# Values estimated by a neural network for materials that may not exist (not first-principles results)

ML-DFT-r2SCAN predicts that Al8 Au6 Co2 Fe1 Rh4 in P-62m, No. 189 has a Debye temperature of 314 K. ML-DFT-r2SCAN gives the Rh-Nb-In compound Rh2NbIn in I4/mmm, No. 139 a Debye temperature of 348 K. ML-DFT-r2SCAN gives SrLa8Ir4 in I4/m a Debye temperature of 134 K. ML-r²SCAN+rVV10 gives Ge4 Lu3 Se16 Tl3 in R-3m, No. 166 a Debye temperature of 163 K. ML-DFT-r2SCAN gives LaPdAuSi2 (lanthanum palladium gold silicide) in P4/nmm, No. 129 a Debye temperature of 324 K. ML-DFT-r2SCAN predicts that the Cu-In-Ga compound Cu2In4Ga in I4/mmm, No. 139 has a Debye temperature of 220 K. ML-r²SCAN+U gives Cr2 Cu3 Mg1 O12 Sb2 in Pn-3, No. 201 a Debye temperature of 639 K. ML-DFT-r2SCAN predicts that the Ca-Mg-Al compound Ca6Mg5Al in Immm, No. 71 has a Debye temperature of 332 K. ML-DFT-r2SCAN gives the In-Mn-Co compound In2Mn3Co in R-3m, No. 166 a Debye temperature of 330 K. ML-DFT-r2SCAN gives Zr4In5IrN (zirconium indium iridium nitride) in P-42m, No. 111 a Debye temperature of 313 K. ML-DFT-r2SCAN predicts that the In-Ga-Sn compound In4GaSn in P4/mmm, No. 123 has a Debye temperature of 105 K. ML-r²SCAN+U gives Sc2SnErO8 in Immm a Debye temperature of 509 K. ML-DFT-r2SCAN predicts that NbAgRh in P-6m2 has a Debye temperature of 295 K. ML-DFT-r2SCAN gives Ce2Ni3GaSi4 (cerium nickel gallium silicide) in P-4m2, No. 115 a Debye temperature of 434 K. ML-DFT-r2SCAN predicts that Zr3N2 in Pnma has a Debye temperature of 560 K. ML-DFT-r2SCAN predicts that the Sc-Ni-Ru-Al compound Sc3NiRu2Al3 in P-62m, No. 189 has a Debye temperature of 334 K. ML-DFT-r2SCAN predicts that YFe2SbTeAs in Pmma has a Debye temperature of 263 K. ML-DFT-r2SCAN gives PdAs2 in Pnnm a Debye temperature of 333 K. ML-DFT-r2SCAN predicts that the Al-Sc compound AlSc11 in P6/mmm, No. 191 has a Debye temperature of 386 K. ML-DFT-r2SCAN predicts that ZrTaMn in Imma has a Debye temperature of 318 K. ML-DFT-r2SCAN predicts that Ba2ScMgC (barium scandium magnesium carbide) in P4/mmm, No. 123 has a Debye temperature of 238 K. ML-DFT-r2SCAN predicts that Cu2 Fe1 Se3 Te1 Zn1 in Cm, No. 8 has a Debye temperature of 227 K. ML-DFT-r2SCAN predicts that the Y-Th-Sn-Pb compound YThSn3Pb3 in P42/nnm, No. 134 has a Debye temperature of 161 K. ML-DFT-r2SCAN gives SmFe4Ag in F-43m a Debye temperature of 299 K.